A fitted model's guesses for materials that may not exist.

crystal  space group  functional  result
Cs2YPaSe4(001) slab  P-4, #81  an ML model of the study of adsorption in HSE06+D4 (starting from r2SCAN's structures)  ΔE_S* (HSE06+D4) -1.55 eV
SrLaNiRh(01-12) slab  R3m, #160  ML-RPBE  DFT-RPBE adsorption energy E_ads of H -0.56 eV
BaAg3Te3(11-20) slab  P63/m, #176  ML-RPBE  DFT-RPBE adsorption energy E_ads of H 0.16 eV
Ni3IrO5(010) slab  Pca21, #29  ML-r2SCAN  ΔE_F* (r2SCAN) -0.37 eV
Cr2Si(011) slab  Pnma, #62  ML-RPBE  DFT-RPBE adsorption energy E_ads of N -0.94 eV
Sc2ZrTiO(113) slab  P4/mmm, #123  ML-r2SCAN  ΔE_C* (r2SCAN) -0.17 eV
HgInSbTe(01-15) slab  R3m, #160  ML-r2SCAN  OH adsorption energy (r2SCAN) 0.12 eV
Sm2NiB3(111) slab  Fmmm, #69  an ML model of the study of adsorption in HSE06+D4 (starting from r2SCAN's structures)  CH3 adsorption energy (HSE06+D4) -0.36 eV